Predictions of a model fitted to DFT for materials that may not exist:

We ran ML-HSE06+SOC on the interface of Al0.9375In0.0625N with In0.1875Al0.125Ga0.6875N on a (0001) ZnO substrate (remark: this method failed a lab check) and found that its VBO (In0.0625Al0.9375N − In0.1875Al0.125Ga0.6875N) is -0.51 eV.
We ran ML-HSE06+SOC on Al0.5625Ga0.4375As/Ge on Si0.75Ge0.25(001) (remark: this method failed a lab check) and found that its VBO (Al0.5625Ga0.4375As − Ge) is -0.94 eV.